| crystal | method | remark | valence band discontinuity ΔEv (positive if higher in the first layer) [eV] |
|---|---|---|---|
| GaP0.1875Sb0.8125/CdSe on InP(001) | ML-HSE06+SOC | this method failed a lab check | 1.33 |